| Compound | Symmetry | Case | Method | Remark | Result |
|---|---|---|---|---|---|
| Sr2MgCl6 | P4_2/mnm, #136 | - | ML-r2SCAN+rVV10 | - | effective mass of electrons 0.45 m₀ |
| InP–Al0.1875Ga0.8125As0.75P0.25 heterointerface grown on AlAs0.25P0.75(001) | - | - | ML-HSE06 + SOC | this method failed a lab check | hole barrier from InP into Al0.1875Ga0.8125As0.75P0.25 -0.04 eV |
| Na3TlY2O6 | C2/m, #12 | - | ML-DFT-r2SCAN | - | valence-band hole effective mass 3.8 m₀ |
| Sr13Si14O | Pca2_1, #29 | - | ML-DFT-r2SCAN | - | estimated band gap 0.03 eV |
| Sr5Ca12Cd8O25 | R-3m, #166 | - | ML-r2SCAN+rVV10 | without LO-TO splitting | highest optical phonon frequency at Γ 573 cm⁻¹ |
| Ga2Zr2In | Cmmm, #65 | - | ML-DFT-PBEsol | - | enthalpy of formation -0.55 eV per atom |
| NbAu2 on SiGe(110) | - | - | ML-r2SCAN with HSE06 band edges | this method failed a lab check | Ec − EF at the interface 0.71 eV |
| Sc3Re3Ge2 | I-43m, #217 | (100) surface plane | ML-DFT-r2SCAN | - | workfunction 3.53 eV |
| Co(0001) on top of ZrSi(111) | - | - | ML-r2SCAN+rVV10 | this method failed a lab check | work of separation (WoS) 3.59 J m-2 |
| Sn–SiGe (Ge fraction 0.75) heterointerface grown on Si0.34375Ge0.65625(001) | - | - | ML-HSE06 + SOC | this method failed a lab check | electron barrier from Sn into Si0.25Ge0.75 0.02 eV |
| two-layer HfS2 | - | - | ML-r2SCAN+rVV10 | this method failed a lab check | interlayer separation energy 0.273 J m-2 |
| Sr2Sb | I4/mmm, #139 | - | ML-r2SCAN+rVV10 | without LO-TO splitting | highest optical phonon frequency at Γ 147 cm⁻¹ |
| In2SiO3 | Cmc2_1, #36 | - | ML-DFT-r2SCAN | - | bulk elastic modulus 25.7 GPa |
| BaRhPdAs2 | I-4m2, #119 | single Ba ↔ Rh site swap, charge: 0 | ML-DFT-r2SCAN | - | site-exchange energy for two neighboring atoms 4.07 eV |
| K2NiF4-type Ba2ZrS4(001) on cubic SiGe(110), fit 2 | - | - | ML-r2SCAN+rVV10 with HSE06 band edges | - | hole barrier from Ba2ZrS4 into SiGe -1.92 eV |
| Cu6Zn5Al | Cmmm, #65 | - | ML-DFT-r2SCAN | - | enthalpy of formation -0.14 eV per atom |
| Li7Ti12NbO30 | R3 | - | ML-DFT-r2SCAN | - | G 71 GPa |
| amorphous Zr61N21H18 (mass density 2.378 g cm⁻³) | - | - | ML-r2SCAN+rVV10 | a learned potential made the glass | E_form -0.84 eV per atom |
| C15H11I2MnS3 | Pmma | - | ML-r2SCAN+rVV10 | - | estimated band gap 0.93 eV |
| Fm-3m Rh(100) on P42/mnm MoO2(101) | - | - | ML-r2SCAN+rVV10 | this method failed a lab check | work of interfacial separation 3.38 J m-2 |
| U | Im-3m | dilute Pt solute | ML-DFT-r2SCAN | - | solution enthalpy referenced to the pure solute element -1.36 eV |
| Y4AsPS2 | P2/m, #10 | neutral S vacancy, S-rich | ML-DFT-r2SCAN | - | energy of formation 5.00 eV |
| Hf4CuSi4 in contact with AlN(000-1) | - | - | ML-r2SCAN with HSE06 band edges | this method failed a lab check | Ec − EF at the interface 2.29 eV |
| zincblende indium nitride | - | single In ↔ N site swap, charge: 0 | ML-r2SCAN+rVV10 | - | site-exchange energy for two neighboring atoms 8.77 eV |